Estimated by a model fitted to DFT

According to ML-predicted r2SCAN+rVV10, TiAl(101) on Si3N4(10−10) (β-silicon nitride structure) (remark: this method failed its lab check) has an interfacial cleavage energy of 3.05 J/m2.
At the ML-predicted r2SCAN+rVV10 level, P63/mmc MnSb(10-10) on Fd-3m ZnAl2O4(110) (remark: this method failed a lab check: work of separation) shows a work of separation (WoS) of 1.17 J/m2.
According to ML-predicted r2SCAN+rVV10, tetragonal NbRu(111) grown on hexagonal ZrB2(10-11) has a work of separation (WoS) of 4.09 J/m2.
At the ML-predicted r2SCAN+rVV10 level, CuPd(110) on Ti-ended Ti3AlC2(0001) (312 MAX structure) (remark: this method has passed no lab check, and failed one on pairs that react) shows an interfacial cleavage energy of 4.7 J/m2.
According to ML-predicted r2SCAN+rVV10, P-Ti3AlC(110) grown on monoclinic TaSe3(001) has a work of separation (WoS) of 3.5 J/m2.
At the ML-predicted r2SCAN+rVV10 level, Fd-3m TiW(100) [bcc (100)] on P6/mmm LaGa2(10-12) shows a work of separation (WoS) of 3.2 J/m2.
According to ML-predicted r2SCAN+rVV10, hexagonal Ho(10-10) grown on Co2Si-type Ni2Ge(001) has a work of separation (WoS) of 3.93 J/m2.
According to ML-predicted r2SCAN+rVV10, tetragonal Ti2N(110) grown on trigonal La2O3(0001) (remark: this method failed a lab check: work of separation) has a work of separation (WoS) of 2.1 J/m2.
At the ML-predicted r2SCAN+rVV10 level, I4/mcm V5Si3(100) on Pm-3m ScPt(110) shows a work of separation (WoS) of 3.4 J/m2.
According to ML-predicted r2SCAN+rVV10, hexagonal LaCu2(10-11) grown on hexagonal NbN(10-10) has a work of separation (WoS) of 2.41 J/m2.
At the ML-predicted r2SCAN+rVV10 level, tetragonal Mo2B(211) grown on cubic Pd3Sn(100) shows a work of separation (WoS) of 4.07 J/m2.
At the ML-predicted r2SCAN+rVV10 level, hexagonal WC(10-10) grown on hexagonal Hf5Ge3(10-10) shows a work of separation (WoS) of 4.9 J/m2.
According to ML-predicted r2SCAN+rVV10, rock-salt NbN(100) grown on cubic Tl2PtCl6(100) (remark: this method failed a lab check: work of separation) has a work of separation (WoS) of 0.63 J/m2.
According to ML-predicted r2SCAN+rVV10, Cd(0001) on TiO2(001) (brookite structure) (remark: this method failed a lab check: a work of adhesion's change between two substrates) has an interfacial cleavage energy of 0.51 J/m2.
According to ML-predicted r2SCAN+rVV10, tetragonal KAlF4(001) grown on trigonal GaAsO4(01-12) has a work of separation (WoS) of 0.28 J/m2.
According to ML-predicted r2SCAN+rVV10, rhombohedral ZnSnF6(01-12) grown on tetragonal CuGaS2(103) has a work of separation (WoS) of 0.42 J/m2.
At the ML-predicted r2SCAN+rVV10 level, monoclinic MoO2(100) grown on tetragonal Sr4P2O(101) (remark: this method failed a lab check: work of separation) shows a work of separation (WoS) of 1.45 J/m2.
At the ML-predicted r2SCAN+rVV10 level, rhombohedral As(0001) grown on cubic V3Ge(111) shows a work of separation (WoS) of 3.16 J/m2.
At the ML-predicted r2SCAN+rVV10 level, cubic MgAu(110) grown on P-Ti3AlC(110) shows a work of separation (WoS) of 2.93 J/m2.
At the ML-predicted r2SCAN+rVV10 level, Fd-3m Si(100) on Pnnm InS(100) shows a work of separation (WoS) of 1.62 J/m2.
At the ML-predicted r2SCAN+rVV10 level, anti-ThCr2Si2-type La2BiO2(101) grown on TiSi2(111) (Fddd) shows a work of separation (WoS) of 1.23 J/m2.
According to ML-predicted r2SCAN+rVV10, cubic Ir3Ge7(110) grown on cubic NiAl(110) has a work of separation (WoS) of 2.75 J/m2.
At the ML-predicted r2SCAN+rVV10 level, cubic Ge(110) grown on antifluorite Na2Te(110) shows a work of separation (WoS) of 0.66 J/m2.
At the ML-predicted r2SCAN+rVV10 level, cubic Na2Se(111) grown on hexagonal CdSe(10-10) shows a work of separation (WoS) of 0.41 J/m2.